Learned estimates of DFT results (not first-principles results):

At the ML-r2SCAN level, a CoIn gate on amorphous HfO2 (remark: a learned potential made the glass; this method failed a lab check) shows an effective work function of 4.01 eV.

At the ML-r2SCAN level, orthorhombic Hf2TiRh (space group #71) shows a phonon-limited resistivity at 300 K of 31.3 μΩ cm.

At the ML-r2SCAN level, the (100) surface of orthorhombic YGa5Pd6 (space group #65) shows a surface energy of 1.02 J/m2.

According to ML-HSE06 with spin–orbit coupling, In0.3125Ga0.6875As0.3125Sb0.6875/Cd0.4375Mg0.5625Se0.75Te0.25 on ZnTe(001) (remark: this method failed a lab check) has a hole barrier from the first layer into the second of 1.41 eV.

According to ML-r2SCAN, the (110) surface of pyrochlore Tb2Ti2O7 (remark: 4f levels left out) has an ionization energy of 6.04 eV.

According to ML-HSE06, the (0001) surface of trigonal Cs2Sr4Te5 (space group #164) (from the bulk band edges) has an ionization energy of 2.01 eV.

At the ML-r2SCAN+rVV10 level, amorphous ZrHfAlOxNy (Zr:Hf:Al = 70:24:6, O:N = 85:15) (remark: a learned potential made the glass) shows a density of 6.46 g/cm³.

According to ML-HSE06 with spin–orbit coupling, Al0.625Ga0.375As/In0.5625Ga0.4375P on In0.25Al0.75As(001) (remark: this method failed a lab check) has a hole barrier from the first layer into the second of 0.12 eV.